Estimates from a network trained on simulations (not calculations)

Formula	Symmetry	System	Functional	Remark	Result
Ge–GaAs0.8125P0.1875 heterointerface, (110) orientation, at the in-plane lattice constant of Ge	-	-	ML-HSE06+SOC	this method failed a lab check	conduction band offset Ec(GaAs0.8125P0.1875) − Ec(Ge) 0.1 eV
rhombohedral Ag2 N4 Zr3	R-3m	-	ML-r2SCAN	-	compression modulus 169 GPa
C15H18O4S	P-1	-	ML-r²SCAN+rVV10	-	me* 8 mₑ
LaScO3(100) with an Au(001) overlayer	-	-	ML-r²SCAN+rVV10 with HSE06 band edges	-	n-type Schottky barrier height 3.1 eV
LiGe2Te3	Pnma	(101) surface	ML-r²SCAN+rVV10	-	work function 4.8 eV
Au host with Cr solute at T = 600 K	-	-	ML-r2SCAN	-	Gibbs energy of GB segregation -0.1 eV
a-ZrO2/CuHf interface	-	-	ML-r2SCAN	a learned potential made the glass; this method failed a lab check	eWF 3.7 eV
Sn-terminated Ti2SnC(0001) with a Zn(0001) overlayer	-	-	ML-r²SCAN+rVV10	this method failed a lab check	work of separation W_sep 1.2 J m⁻²
SrZr0.5Ti0.5O3–LaSc0.75Lu0.25O3 heterointerface, (001) orientation, at the in-plane lattice constant of PrInO3	-	-	an ML model of a dielectric-dependent hybrid+SOC	this method failed a lab check	conduction band offset Ec(LaSc0.75Lu0.25O3) − Ec(SrZr0.5Ti0.5O3) 2.0 eV
tetragonal Fe4 Hf1 Ni6	I-42m	-	ML-r2SCAN	-	compression modulus 182 GPa
Pb3Mg2Se5	R-3m	temperature: 300	ML-r²SCAN+rVV10	-	κL (avg., isotopically pure, 300 K, r2SCAN-BTE) 1.1 W/m·K
AmSiF7	P42/nmc	-	ML-HSE06	-	predicted band gap 4.3 eV